ML-r2SCAN predicts that the Sr impurity in Ni at T = 450 K has a free energy of segregation to grain boundaries of -2.2 eV. ML-r2SCAN gives H dissolved in Co (hcp) at 700 K a free energy of segregation to grain boundaries of -0.2 eV. ML-r2SCAN gives the Rh impurity in Ta at T = 500 K a free energy of segregation to grain boundaries of -0.6 eV. ML-r2SCAN gives the Y impurity in Ir at T = 700 K a free energy of segregation to grain boundaries of -1.5 eV.